amorphous Ge28Te6Se66
functional: ML-hybrid DFT (HSE06)
remark: a learned potential made the glass
estimated electronic band gap ignoring tail states: 2.2 eV

La2O3-SiO2-Al2O3 glass (37.8 mol% La2O3 and 19.7 mol% Al2O3, balance SiO2)
functional: ML-DFT (r2SCAN)
remark: a learned potential made the glass
estimated electronic gap counting tail states: 4.4 eV